Machine-learning estimates, not calculations

Si2N2O (Cmc21), migration of the carbon interstitial, orthorhombic, 2- charge state
functional: ML-estimated r2SCAN
migration barrier: 2.12 eV

Ge (Fd-3m), migration of the carbon interstitial, diamond-cubic, 2+ charge state
functional: ML-predicted HSE06
migration barrier: 0.78 eV

Si (Fd-3m), vacancy-mediated zirconium diffusion on the silicon sublattice, diamond-cubic, neutral charge state
functional: ML-estimated HSE06
migration barrier: 2.43 eV

LaAlO3 (R-3c), N migration by the interstitial mechanism, rhombohedral, charge -3
functional: ML-estimated r2SCAN
migration barrier: 1.63 eV

GaAs (F-43m), I migration by the interstitial mechanism, zinc-blende, charge -1
functional: estimated r2SCAN
migration barrier: 0.94 eV

AlAs (F-43m), migration of the palladium interstitial, zinc-blende, neutral charge state
functional: ML-HSE06
migration barrier: 0.47 eV

TiN (Fm-3m), vacancy-mediated palladium diffusion on the nitrogen sublattice, rock-salt
functional: ML-predicted r2SCAN
migration barrier: 3.41 eV

Ga2O3 (C2/m), vacancy-mediated cadmium diffusion on the gallium sublattice, β-phase, 4- charge state
functional: ML-r2SCAN
migration barrier: 1.99 eV